Machine-learning estimates, not calculations

With ML-predicted r2SCAN+rVV10, we obtain for NdSe(100)/Ti2GaN(0001) an interfacial work of separation of 2.13 J/m².
With ML-predicted r2SCAN+rVV10, we obtain for Ni2In3(0001)/Pd3S(001) an interfacial work of separation of 2.96 J/m².
Calculations on Re(0001) on TiSi2(001) (C54 structure) with ML-predicted r2SCAN+rVV10 (remark: this method has passed no lab check, and failed one on pairs that react) yield an interfacial work of separation of 4.31 J/m².
Calculations on Cu3Au(111) on B-terminated NbB2(0001) with ML-predicted r2SCAN+rVV10 (remark: this method has passed no lab check, and failed one on pairs that react) yield an interfacial work of separation of 3.07 J/m².
Calculations on Pm-3m SrHg(110) on Pbcm CaNb2O4(100) with ML-predicted r2SCAN+rVV10 (remark: this method failed a lab check: work of separation) yield an interfacial work of separation of 1.05 J/m².
With ML-predicted r2SCAN+rVV10, we obtain for Ag(001) on SnO2(100) (remark: this method failed a lab check: a work of adhesion's change between two substrates) an interfacial work of separation of 0.99 J/m².
With ML-predicted r2SCAN+rVV10, we obtain for Be(0001) on MgB2(10−11) (remark: this method has passed no lab check, and failed one on pairs that react) an interfacial work of separation of 2.6 J/m².
With ML-predicted r2SCAN+rVV10, we obtain for P42/nmc Nb4O5(201) on P-3m1 NiTe2(0001) an interfacial work of separation of 1.43 J/m².
Calculations on GaAs(110)/Ba3As14(010) with ML-predicted r2SCAN+rVV10 yield an interfacial work of separation of 0.63 J/m².
With ML-predicted r2SCAN+rVV10, we obtain for Hf2Si(001)/MnPt(001) an interfacial work of separation of 4.29 J/m².
With ML-predicted r2SCAN+rVV10, we obtain for tetragonal PbTiO3(100)/ZnCl2(100) an interfacial work of separation of 0.79 J/m².
Calculations on hexagonal Co(10-10)/WP2(021) with ML-predicted r2SCAN+rVV10 yield an interfacial work of separation of 3.12 J/m².
Calculations on Im-3m Mo(110) on F-43m CuI(100) with ML-predicted r2SCAN+rVV10 (remark: this method failed a lab check: work of separation) yield an interfacial work of separation of 1.9 J/m².
With ML-predicted r2SCAN+rVV10, we obtain for Ca(001) on MgAl2O4(001) (remark: this method failed a lab check: a work of adhesion's change between two substrates) an interfacial work of separation of 0.6 J/m².
Calculations on Cu3Al(001)/NiSb(10-10) with ML-predicted r2SCAN+rVV10 yield an interfacial work of separation of 1.6 J/m².
With ML-predicted r2SCAN+rVV10, we obtain for NbP(001)/AgScO2(01-12) (remark: this method failed a lab check: work of separation) an interfacial work of separation of 2.93 J/m².
With ML-predicted r2SCAN+rVV10, we obtain for Nb3Se4(10-10)/Nb2B3(010) an interfacial work of separation of 2.32 J/m².
With ML-predicted r2SCAN+rVV10, we obtain for Pm-3m ScRh3(110) on P4/mmm NbIr(100) an interfacial work of separation of 6.4 J/m².
With ML-predicted r2SCAN+rVV10, we obtain for Fm-3m TaN(100) on P4/mmm MnAl(001) an interfacial work of separation of 3.17 J/m².
With ML-predicted r2SCAN+rVV10, we obtain for P63/mmc Dy(0001) on Pm-3m TmIn3(100) an interfacial work of separation of 2.34 J/m².
Calculations on NdZn(100)/PbSe(111) with ML-predicted r2SCAN+rVV10 (remark: this method failed a lab check: work of separation) yield an interfacial work of separation of 1.95 J/m².
Calculations on Pmmn Cu3Al(021) on P6/mmm YCu5(10-10) with ML-predicted r2SCAN+rVV10 yield an interfacial work of separation of 3.04 J/m².
Calculations on Im-3m W(110) on Fddd TiSi2(001) with ML-predicted r2SCAN+rVV10 yield an interfacial work of separation of 4.85 J/m².
With ML-predicted r2SCAN+rVV10, we obtain for ErSb(100)/Nb3Au(100) an interfacial work of separation of 2.24 J/m².
Calculations on HfTe2(0001)/Ba5Nb4O15(0001) with ML-predicted r2SCAN+rVV10 (remark: this method failed a lab check: work of separation) yield an interfacial work of separation of 0.36 J/m².
Calculations on Mo(100)/BaF2(111) with ML-predicted r2SCAN+rVV10 (remark: this method failed a lab check: work of separation) yield an interfacial work of separation of 0.86 J/m².
With ML-predicted r2SCAN+rVV10, we obtain for Rh(001) on rutile-structured SiO2(100) (remark: this method failed a lab check: a work of adhesion's change between two substrates) an interfacial work of separation of 0.51 J/m².
Calculations on F-43m CdTe(110) on P42/mnm ZnF2(100) with ML-predicted r2SCAN+rVV10 yield an interfacial work of separation of 0.47 J/m².
Calculations on tetragonal BaTiO3(100)/ErAuSn(110) with ML-predicted r2SCAN+rVV10 yield an interfacial work of separation of 2.01 J/m².
Calculations on Fm-3m Ni(110) on P-62m SrP(10-10) with ML-predicted r2SCAN+rVV10 (remark: this method failed a lab check: work of separation) yield an interfacial work of separation of 2.59 J/m².
Calculations on CsPbCl3(100)/Si(100) with ML-predicted r2SCAN+rVV10 yield an interfacial work of separation of 0.47 J/m².
Calculations on Co(0001) on Ni2Si(101) with ML-predicted r2SCAN+rVV10 (remark: this method has passed no lab check, and failed one on pairs that react) yield an interfacial work of separation of 4.16 J/m².